Machine-learning estimates, not calculations

[ML-r2SCAN+rVV10] CuAu(101) deposited on WO3(−101) (remark: this method failed a lab check: a work of adhesion's change between two substrates): interfacial cleavage energy = 0.57 J/m^2
[ML-r2SCAN+rVV10] CsCl(100) deposited on Cu2CdSnS4(001): work of separation (WoS) = 0.38 J/m^2
[ML-r2SCAN+rVV10] NbB(001) deposited on LaRh(010): work of separation (WoS) = 2.58 J/m^2
[ML-r2SCAN+rVV10] Pm-3n Nb3Sn(110) on P63/mmc Ru2B3(10-10): work of separation (WoS) = 5.35 J/m^2